These calculated values have been blurred a little, so none is exact

## monoclinic HfO2 [P21/c], single C atom replacing O with a single Lu atom replacing Hf as its nearest neighbour
approximate HSE06 results
remark: the host may rearrange around C_O–Lu_Hf(+5); C_O–Lu_Hf(+5) may not be converged
transition level below conduction band (+5/+3): 2.89 eV